ordered In$_{0.75}$Ga$_{0.25}$N (space group P6$_3$mc, #186), In–Ga antisite pair, charge: 0; ML-r²SCAN; defect formation energy E$_{form}$ of a closely spaced antisite pair: -0.29 eV
Sr$_2$Y$_2$Se$_5$ (space group C2/m, #12), Sr–Y antisite pair, charge: 0; ML-r2SCAN+rVV10; defect formation energy E$_{form}$ of a closely spaced antisite pair: 0.62 eV
In$_3$Te$_2$ (space group Fd$\bar{3}$m, #227), In–Te antisite pair, charge: 0; ML-r²SCAN; defect formation energy E$_{form}$ of a closely spaced antisite pair: 1.00 eV
C$_{14}$H$_{13}$N$_5$OMn (space group P$\bar{1}$, #2), N–O antisite pair, charge: 0; ML-r2SCAN+rVV10; defect formation energy E$_{form}$ of a closely spaced antisite pair: 1.42 eV
BiMg$_2$TaO$_6$ (space group R3, #146), Mg–Ta antisite pair, charge: 0; ML-r²SCAN; defect formation energy E$_{form}$ of a closely spaced antisite pair: 1.01 eV
Ta$_4$W$_4$InSe (space group I4mm, #107), Ta–In antisite pair, charge: 0; ML-r2SCAN+rVV10; defect formation energy E$_{form}$ of a closely spaced antisite pair: 0.55 eV
In$_2$Ga$_2$SnS$_4$ (space group P1, #1), Sn–In antisite pair, charge: 0; ML-r²SCAN; defect formation energy E$_{form}$ of a closely spaced antisite pair: 0.51 eV
tau-Zr$_2$Co$_{21}$B$_6$, Co–Zr antisite pair, charge: 0; ML-r²SCAN; defect formation energy E$_{form}$ of a closely spaced antisite pair: 0.28 eV
Ba$_2$YTaO$_6$ (space group C2/m, #12), Y–Ta antisite pair, charge: 0; ML-r²SCAN; defect formation energy E$_{form}$ of a closely spaced antisite pair: 1.66 eV
Ni$_3$PtSi$_4$ (space group Pmm2, #25), Ni–Si antisite pair, charge: 0; ML-r²SCAN; defect formation energy E$_{form}$ of a closely spaced antisite pair: 1.55 eV
Mg$_4$GaAu$_2$Al (space group Cc, #9), Al–Ga antisite pair, charge: 0; ML-r²SCAN; defect formation energy E$_{form}$ of a closely spaced antisite pair: 0.00 eV
CaRuGa$_3$ (space group Pm$\bar{3}$m, #221), Ga–Ru antisite pair, charge: 0; ML-r²SCAN; defect formation energy E$_{form}$ of a closely spaced antisite pair: 2.18 eV